Surrogate-model predictions

compound; symmetry; system; theory; result
AlAs (aluminum arsenide); -; germanium-vacancy pair (Ge_Al–Vac_Al); surrogate HSE; association energy for Ge_Al^{•} + Vac_Al^{×} → (Ge_Al-Vac_Al)^{•} (> 0 is attractive) 0.13 eV
β-Si3N4; P63/m; C on N's site next to Sn on Si's site; ML-estimated HSE; association energy for Fermi energy at mid-gap (> 0 is attractive) 0.16 eV
polar orthorhombic hafnia; Pca2_1; yttrium-lithium pair (Y_Hf–Li_i); surrogate HSE; association energy for Y_Hf′ + Li_i′ → (Y_Hf-Li_i)′′ (> 0 is attractive) 0.12 eV
InP (indium(III) phosphide); -; copper-magnesium pair (Cu_In–Mg_In); ML-predicted HSE; association energy for neutral defects (> 0 is attractive) 0.11 eV
HfZrO4; Pc; Mg on Zr's site next to Ti on Hf's site, an ordered alloy; surrogate HSE; association energy for Mg_Zr^{×} + Ti_Hf^{×} → (Mg_Zr-Ti_Hf)^{×} (> 0 is attractive) 0.4 eV
α-aluminum oxide; R-3c; zinc-fluorine pair (Zn_Al–F_i); estimated HSE; association energy for Zn_Al^{•} + F_i^{•} → (Zn_Al-F_i)^{••} (> 0 is attractive) 0.09 eV
AlN (aluminum nitride); -; beryllium-lithium pair (Be_i–Li_i); ML-estimated HSE; association energy for Be_i^{×} + Li_i^{•} → (Be_i-Li_i)^{•} (> 0 is attractive) 0.48 eV
GaAs (gallium(III) arsenide); -; beryllium-fluorine pair (Be_Ga–F_i); surrogate HSE; association energy for Fermi energy at the valence band edge (> 0 is attractive) 0.7 eV
bixbyite In2O3; Ia-3; As on O's site next to Mg on In's site; estimated HSE; association energy for Fermi level at the host's own trapped hole's level (> 0 is attractive) 2.19 eV
2H-molybdenum disulphide; -; selenium-sulfur pair (Se_S–S_i); ML-predicted HSE; association energy for Se_S^{×} + S_i^{••} → (Se_S-S_i)^{••} (> 0 is attractive) -0.04 eV
4H-silicon carbide; P6_3mc; chlorine-chlorine pair (Cl_C–Cl_C); estimated HSE; association energy for neutral defects (> 0 is attractive) 1.17 eV
tetragonal rutile stannic oxide; -; silicon replacing tin adjacent to vanadium at an interstitial site; ML-HSE; association energy for Si_Sn^{×} + vanadium_i^{•} → (Si_Sn-vanadium_i)^{•} (> 0 is attractive) 1.01 eV
beta-gallium(III) oxide; -; silicon-lithium pair (Si_Ga–Li_i); surrogate HSE; association energy for neutral defects (> 0 is attractive) -0.36 eV
cubic Y2O3; Ia-3; N on O's site next to Na on Y's site; ML-HSE; association energy for N_O^{•••} + Na_Y′′ → (N_O-Na_Y)^{•} (> 0 is attractive) 2.8 eV
hexagonal lanthana; -; phosphorus-tin pair (P_La–Sn_La); surrogate HSE; association energy for neutral defects (> 0 is attractive) 1 eV
tetragonal STO; I4/mcm; fluorine-gallium pair (F_O–Ga_Ti); ML-HSE; association energy for Fermi energy at mid-gap (> 0 is attractive) 0.08 eV